Estimates from a network trained on simulations (not simulated directly)

- CoGaRhO4 (P41): ML-r2SCAN+U and HSE06 static k value 10
- GaAs/In0.625Ga0.375As0.625Sb0.375 on GaSb(110): ML-HSE06 with spin–orbit coupling (remark: this method failed a lab check) CBO (In0.625Ga0.375As0.625Sb0.375 relative to GaAs) 0.3 eV
- CKO2Ti2 (Fd-3m): ML-DFT (r2SCAN) incompressibility 170 GPa
- AlGa2LaSe6 (C2/c): ML-DFT (r2SCAN) mh* 1.0 m₀
- AlBe3CuO5 (R3m), (10-11) slab: ML-DFT (r2SCAN) surface energy 1.7 J/m^2
- AlGaNb8Se16 (R3m): ML-DFT (r2SCAN) predicted electronic band gap 0.0 eV
- Ta(110)/Nb3Au(111) stack: ML-r2SCAN+rVV10 (remark: this method failed a lab check) work of separation per unit area 4.5 J/m^2
- As2MnO8Sr (C2/m), 300 K: ML-r2SCAN+U κL (isotopically pure) 2.7 W/m·K
- AgAlTe3Zn (Cm): ML-r2SCAN and r2SCAN+rVV10 ε∞ 7.8
- TiWB2 (Cmcm), (010) surface: ML-DFT (r2SCAN) electron work function 4.3 eV
- amorphous S39Nb26Bi20Ta15 oxide: ML-DFT (r2SCAN) (remark: a learned potential made the glass) ε(0) 16
- ZnY2O4 (Fd-3m): ML-r2SCAN, quasi-harmonic to first order mean linear thermal expansion coefficient at room temperature from r2SCAN 8 ppm/K
- antiperovskite AlCY3, neutral C monovacancy (V_{C}), C-rich limit: ML-DFT (r2SCAN) defect formation energy 1.4 eV
- a-La–Sr–Si–O (35.2 at.% La, 2.4 at.% Sr, 2.4 at.% Si and 60 at.% O): ML-r2SCAN+rVV10 (remark: a learned potential made the glass) formation energy per atom -3.6 eV atom⁻¹
- CdS (F-43m), (100) slab, from the bulk band edges: ML-hybrid DFT (HSE06) VBM depth below vacuum 6.2 eV
- Si0.125Ge0.875/Si0.875Sn0.125 on In0.625Al0.375As(001): ML-HSE06 with spin–orbit coupling (remark: this method failed a lab check) CBO (Si0.875Sn0.125 relative to Si0.125Ge0.875) -0.2 eV
- Hf2Pd18Rh4Zr11 (P4/mmm): ML-DFT (r2SCAN) predicted electronic band gap 0.0 eV
- CaFO3Ta (C2/m), (20-1) slab, from the bulk band edges: ML-hybrid DFT (HSE06) VBM depth below vacuum 7.6 eV
- a-Sn–Zr–O–N (33.1 at.% Sn, 7.8 at.% Zr, 14.2 at.% O and 45 at.% N): ML-r2SCAN+rVV10 (remark: a learned potential made the glass) dens. 6.3 g cm⁻³
- B4TiW (P6/mmm): ML-DFT (r2SCAN) unscreened plasma frequency 7.1 eV
- a-Hf–Bi–O–N (32 at.% Hf, 7 at.% Bi, 34.2 at.% O and 26.8 at.% N): ML-r2SCAN with HSE06's shift (remark: a learned potential made the glass; this method failed a lab check) predicted E_Tauc 3.0 eV
- AlLa4Se3 (I4/mmm), neutral Se monovacancy (V_{Se}), Se-rich limit: ML-r2SCAN+rVV10 defect formation energy 5.1 eV
- Y0.5Bi0.5ScO3/PbZr0.5Hf0.5O3 on LaInO3(001): an ML model of a dielectric-dependent hybrid with spin–orbit coupling (remark: this method failed a lab check) CBO (PbZr0.5Hf0.5O3 relative to Y0.5Bi0.5ScO3) -0.6 eV
- solid solution of zinc in aluminum at a temperature of 650 K: ML-DFT (r2SCAN) free energy of grain boundary segregation -0.2 eV
- Cd3CoSb16Sn8Zn4 (I-4): ML-r2SCAN+rVV10 shear modulus μ 23 GPa
- C16H16ZnN6O8 (P-1): ML-hybrid DFT (HSE06) predicted electronic band gap 3.9 eV
- Sc5Zn7In3Au4 (P1), (1-13) surface: ML-DFT (r2SCAN) surface energy 1.2 J/m^2
- MnPt(001)/Ge4As2Te7(0001) stack: ML-r2SCAN+rVV10 (remark: this method failed a lab check) work of separation per unit area 1.6 J/m^2
- AlLiTe2 (Pna21), Te monovacancy (V_{Te}), in the growth regime where the defect forms most readily: ML-r2SCAN+rVV10 with HSE06 band edges (remark: further charges may be stable) defect formation energy E^f for a mid-gap Fermi level 2.1 eV
- Ti2Ni (P-3m1), (10-12) surface: ML-DFT-PBEsol electron work function 4.0 eV
- BaTe (F-43m), N-on-Te substitution (N_{Te}): ML-r2SCAN+rVV10 with HSE06 band edges (remark: further charges may be stable) (0/-1) level relative to the valence band maximum 1.6 eV
- Cl8CuMnNa2 (P2/m): ML-r2SCAN+U+rVV10 mh* 4 m₀